Estimates from a network trained on simulations for possibly hypothetical materials (not first-principles results)

formula	space group	theory	birefringence at 589 nm
Al8Cr7InS24	Pnma	ML-r2SCAN shifted to the HSE06 gap	0.06
LiInNb3Cl9	No. 2	ML-r2SCAN shifted to the HSE06 gap	0.14
Be2(BO3)(NO3)	No. 40	ML-r2SCAN+rVV10 shifted to the HSE06 gap	0.15
Bi3H14C3SeSO2	R-3m	ML-r2SCAN+rVV10 shifted to the HSE06 gap	0.20